Properties predicted by machine learning for real and hypothetical materials:

[ML-r2SCAN] PbTa electrode on ZrO2 (remark: a learned potential made the glass; this method failed a lab check): effective work function = 4.22 eV
[ML-r2SCAN] AgGa electrode on SiO2 (remark: a learned potential made the glass; this method failed a lab check): effective work function = 4.09 eV